Surrogate-model predictions

IrGe(101) covered by fcc Co(111) was studied in ML-predicted r2SCAN+rVV10, where its interface separation energy equals 3.66 J/m2. rhombohedral Ga2O3(01-12) covered by TaSi2(0001) was studied in ML-predicted r2SCAN+rVV10 (remark: this method failed a lab check: work of separation), where its interface separation energy equals 1.98 J/m2. Within ML-predicted r2SCAN+rVV10, hexagonal MoS2(0001) covered by Ta5Si3(101) (remark: this method failed a lab check: work of separation) is found to have an interface separation energy of 1.27 J/m2. Co2FeAl(110) covered by CoGa(110) was studied in ML-predicted r2SCAN+rVV10, where its interface separation energy equals 4.65 J/m2. Within ML-predicted r2SCAN+rVV10, ZrIr3(110) covered by Mo3Ga(110) is found to have an interface separation energy of 6.35 J/m2. ZrGeTe4(010) covered by bcc W(110) was studied in ML-predicted r2SCAN+rVV10 (remark: this method failed a lab check: work of separation), where its interface separation energy equals 1.78 J/m2. BaAu2P4(001) covered by Hf2Ge(101) was studied in ML-predicted r2SCAN+rVV10 (remark: this method failed a lab check: work of separation), where its interface separation energy equals 2.92 J/m2. Pnma SrRuO3(010) on P4/nmm Ta2Se(001) was studied in ML-predicted r2SCAN+rVV10, where its interface separation energy equals 0.81 J/m2. cubic ZnS(110) covered by Li3Sb(110) was studied in ML-predicted r2SCAN+rVV10, where its interface separation energy equals 0.77 J/m2. R-3m LiPb(10-11) on Fd-3m LaNi2(110) was studied in ML-predicted r2SCAN+rVV10, where its interface separation energy equals 1.82 J/m2. Within ML-predicted r2SCAN+rVV10, Pm-3m PrCd(100) on Pbcn FeAl3Si2(001) is found to have an interface separation energy of 2.81 J/m2. Within ML-predicted r2SCAN+rVV10, AlP(110) covered by ZrW2(100) (remark: this method failed a lab check: work of separation) is found to have an interface separation energy of 2.86 J/m2. Within ML-predicted r2SCAN+rVV10, V6Si5(011) covered by NbRu(101) is found to have an interface separation energy of 4.12 J/m2. SrPd2(111) covered by Fe(100) was studied in ML-predicted r2SCAN+rVV10, where its interface separation energy equals 1.78 J/m2. In(101) covered by Cr3C(010) was studied in ML-predicted r2SCAN+rVV10, where its interface separation energy equals 3.25 J/m2. Within ML-predicted r2SCAN+rVV10, Be(0001) on an orthorhombic perovskite-type NaTaO3(010) substrate (remark: this method failed a lab check: a work of adhesion's change between two substrates) is found to have a work of interfacial separation per unit area of 0.42 J/m2. ScAl3(110) covered by TaSi2(10-10) was studied in ML-predicted r2SCAN+rVV10, where its interface separation energy equals 2.68 J/m2. Within ML-predicted r2SCAN+rVV10, P-4m2 AlInAs2(100) [zincblende (110)] on Cmc21 SrBi2Ta2O9(100) is found to have an interface separation energy of 1.33 J/m2. Within ML-predicted r2SCAN+rVV10, TaP(001) covered by HfN(100) is found to have an interface separation energy of 5.57 J/m2. Pm-3m Ni3Si(110) on Fd-3m MgCu2(111) was studied in ML-predicted r2SCAN+rVV10, where its interface separation energy equals 3.72 J/m2. Within ML-predicted r2SCAN+rVV10, NiS(02-21) covered by Pb(111) is found to have an interface separation energy of 1.17 J/m2. Within ML-predicted r2SCAN+rVV10, Co2FeAl(100) covered by PtSn(10-11) is found to have an interface separation energy of 3.35 J/m2. Ti(10-10) covered by CoSn2(110) was studied in ML-predicted r2SCAN+rVV10, where its interface separation energy equals 3.76 J/m2. Within ML-predicted r2SCAN+rVV10, monoclinic MoO2(10-1) covered by YCu5(10-10) is found to have an interface separation energy of 2.73 J/m2. Within ML-predicted r2SCAN+rVV10, Ti5Se4(110) covered by Ti2O(01-11) is found to have an interface separation energy of 1.78 J/m2. Within ML-predicted r2SCAN+rVV10, Cu2ZnSiTe4(103) covered by TiRe(100) (remark: this method failed a lab check: work of separation) is found to have an interface separation energy of 3.05 J/m2. Within ML-predicted r2SCAN+rVV10, Cs(100) covered by ScRh3(100) is found to have an interface separation energy of 1.44 J/m2. Within ML-predicted r2SCAN+rVV10, MgAl2O4(100) covered by Na(100) (remark: this method failed a lab check: work of separation) is found to have an interface separation energy of 1.6 J/m2. Within ML-predicted r2SCAN+rVV10, InTe(110) covered by Co2FeSi(110) is found to have an interface separation energy of 1.88 J/m2. CoB(001) covered by TiH2(101) was studied in ML-predicted r2SCAN+rVV10, where its interface separation energy equals 3.68 J/m2. P-3m1 Ta2C(0001) on Fm-3m HfB12(111) was studied in ML-predicted r2SCAN+rVV10, where its interface separation energy equals 8.1 J/m2. LiF(100) covered by ScAl3(110) was studied in ML-predicted r2SCAN+rVV10 (remark: this method failed a lab check: work of separation), where its interface separation energy equals 0.61 J/m2.